Task: estimate the ML-r2SCAN+rVV10 result for Mg2SnTe2I2 [P-3m1, no. 164].
Answer: energy separation to the next conduction band 0.51 eV

Q: What does ML-DFT (r2SCAN) give for LiCdPO4 [P21/m]?
A: The energy separation to the next conduction band is 2.39 eV.

Task: estimate the ML-r2SCAN+rVV10 result for RbK2Tl3Br6 [C2/m, no. 12].
Answer: energy separation to the next conduction band 0.56 eV

Q: What does ML-r2SCAN+rVV10 give for ordered Rb0.75Cs0.25Br [I4/mmm, no. 139]?
A: The energy separation to the next conduction band is 0.69 eV.

Task: estimate the ML-r2SCAN+rVV10 result for CaLaCuTeSe2 [Cmcm].
Answer: energy separation to the next conduction band 0.20 eV

Task: estimate the ML-DFT (r2SCAN) result for Y2Te4O11 [C2/c, no. 15].
Answer: energy separation to the next conduction band 0.05 eV

Task: estimate the ML-r2SCAN+rVV10 result for InBr2F [Immm].
Answer: energy separation to the next conduction band 2.35 eV

Task: estimate the ML-DFT (r2SCAN) result for Cs2KCdH5 [I4/mcm, no. 140].
Answer: energy separation to the next conduction band 0.27 eV

Q: What does ML-r2SCAN+rVV10 give for Fr6Rb4NaSr2Br15 [P2/c, no. 13]?
A: The energy separation to the next conduction band is 0.77 eV.

Q: What does ML-DFT (r2SCAN) give for K4LiReO6 [C2/m, no. 12]?
A: The energy separation to the next conduction band is 0.21 eV.

Task: estimate the ML-DFT (r2SCAN) result for CsZnAlBr6 [Imma, no. 74].
Answer: energy separation to the next conduction band 0.90 eV

Task: estimate the ML-r2SCAN+rVV10 result for Se19H11Br2CrS [P-1, no. 2].
Answer: energy separation to the next conduction band 0.07 eV

Task: estimate the ML-DFT (r2SCAN) result for Li3YP2 [P-3m1, no. 164].
Answer: energy separation to the next conduction band 2.12 eV

Task: estimate the ML-r2SCAN+rVV10 result for Cs4H2ClF [P2/m, no. 10].
Answer: energy separation to the next conduction band 0.21 eV

Q: What does ML-DFT (r2SCAN) give for Na2Be2O3 [C2/c, no. 15]?
A: The energy separation to the next conduction band is 2.63 eV.

Task: estimate the ML-DFT (r2SCAN) result for SrHf(AsO4)2 [P-3, no. 147].
Answer: energy separation to the next conduction band 0.87 eV

Q: What does ML-DFT (r2SCAN) give for Rb4Ti2(SbO4)F9 [P21/c, no. 14]?
A: The energy separation to the next conduction band is 0.00 eV.

Task: estimate the ML-r2SCAN+rVV10 result for MgIn2S3Se [P1, no. 1].
Answer: energy separation to the next conduction band 1.21 eV

Q: What does ML-DFT (r2SCAN) give for Lu2Sc2Hf3O12 [Pmmn]?
A: The energy separation to the next conduction band is 0.13 eV.

Task: estimate the ML-r2SCAN+rVV10 result for Bi16O7SF32 [P1, no. 1].
Answer: energy separation to the next conduction band 0.13 eV

Q: What does ML-r2SCAN+rVV10 give for O17H16Se2Au3 [P-1, no. 2]?
A: The energy separation to the next conduction band is 0.41 eV.

Q: What does ML-r2SCAN+rVV10 give for C14H11As2NdO11 [P-1, no. 2]?
A: The energy separation to the next conduction band is 0.11 eV.

Q: What does ML-r2SCAN+rVV10 give for C24H20GeRb [I-42m, no. 121]?
A: The energy separation to the next conduction band is 0.09 eV.

Q: What does ML-DFT (r2SCAN) give for In8AsP3O18 [Pbam, no. 55]?
A: The energy separation to the next conduction band is 0.94 eV.